Students should remember that Th3Al4 has an ML-estimated formation enthalpy per atom of -0.47 eV/atom.